Machine-learning estimates, not calculations

formula, symmetry, system, method, binding energy for E_F pinned at the conduction band's bottom [eV]
wurtzite GaN, P63mc, Mo_Ga-Ni_i pair, estimated HSE06, 0.61